Estimates from a network trained on simulations for real and hypothetical materials (not simulated directly).

| Formula | Space group | System | Method | Result |
|---|---|---|---|---|
| (201) Be2GeLa2O7 surface | P-421m | from the bulk band edges | ML-r²SCAN | ionization energy 6.27 eV |
| cesium rubidium neptunium telluride (Cs3RbNp2Te6) | C2/m | - | ML-r2SCAN+rVV10 | m_h 3.4 mₑ |